Machine-learning estimates, not calculations

When NaBr(100)/RuSe$_2$(100) is calculated with estimated r2SCAN+rVV10, the work of separation per unit area is 0.6 J m⁻². We ran estimated r2SCAN+rVV10 on AgCl(100)/CaHCl(001) and found that its work of separation per unit area is 0.6 J m⁻². When Pa-3 PdAs2(110) on R-3m BaGeF6(01-12) is calculated with estimated r2SCAN+rVV10 (remark: this method failed a lab check: work of separation), the work of separation per unit area is 0.4 J m⁻². When NbIr(110)/Dy(10$\bar{1}$0) is calculated with estimated r2SCAN+rVV10, the work of separation per unit area is 3.6 J m⁻². We ran estimated r2SCAN+rVV10 on SrHCl(001)/CuBr(100) and found that its work of separation per unit area is 0.4 J m⁻². When Cr$_2$AlC(0001)/Ba$_3$SiO$_5$(110) is calculated with estimated r2SCAN+rVV10 (remark: this method failed a lab check: work of separation), the work of separation per unit area is 1.7 J m⁻². We ran estimated r2SCAN+rVV10 on Hf$_3$AlN(001)/RbNdS$_2$(0001) (remark: this method failed a lab check: work of separation) and found that its work of separation per unit area is 0.3 J m⁻². We ran estimated r2SCAN+rVV10 on CrB$_4$(101)/NbAs(001) and found that its work of separation per unit area is 4.3 J m⁻². We ran estimated r2SCAN+rVV10 on ZrB$_{12}$(100)/Ni(100) and found that its work of separation per unit area is 4.8 J m⁻². We ran estimated r2SCAN+rVV10 on ZrNi$_3$(0001)/NbIr$_3$(111) and found that its work of separation per unit area is 5.8 J m⁻². We ran estimated r2SCAN+rVV10 on Cu(110)/Cr(110) and found that its work of separation per unit area is 3.6 J m⁻². When KLaS$_2$(0001)/CaI$_2$(0001) is calculated with estimated r2SCAN+rVV10, the work of separation per unit area is 0.2 J m⁻².